At the ML model of the study of a defect (r2SCAN, against HSE06's band edges) level, a H interstitial defect (H(i)) in BeSi3As2 (No. 36) (remark: further charges may be stable) shows a ΔEf of the defect at midgap under optimal growth conditions for its formation of 1.8 eV.

According to ML-r2SCAN, V in Ta at 600 K has a GB segregation free energy of -0.4 eV.

According to ML-r2SCAN+rVV10, the (1-11) surface plane of Rb13Cd2 (No. 2) has a vacuum work function of 2.2 eV.

According to an ML model of the study of adsorption in HSE06+D4 (starting from r2SCAN's structures), the (11-20) surface plane of SrMnO3 (No. 148) has a ΔE_ads of F (HSE06-D4) of -0.1 eV.

At the ML-r2SCAN+rVV10 with HSE06 band edges level, P-4m2 InGaP2(112) [zincblende (110)] deposited on Pmc21 InGaN2(100) [wurtzite (11-20)] shows a VBM of the film relative to the substrate of 0.7 eV.

At the ML-r2SCAN level, HfMg6NbN7 (No. 146) shows a high-frequency dielectric constant ε∞ (r2SCAN) of 6.5.

At the ML-r2SCAN with HSE06 band edges level, a native Nb interstitial (Nb(i)) in RhNbO4 (No. 13) (remark: further charges may be stable) shows a (0/+1) level relative to the valence band maximum of 1.9 eV.

At the ML-r2SCAN+rVV10 level, melt-quenched amorphous Si0.66Zr0.22Y0.12O1.94 (remark: a learned potential made the glass) shows a density of 3.3 g/cm^3.